A fitted model's guesses for real and hypothetical materials (not calculations)

1. cubic SrF2 (111) on tetragonal InGaSb2 (100) [zincblende (110)], lattice match 2: ML-r²SCAN+rVV10 dipole potential step across the interface -0.85 eV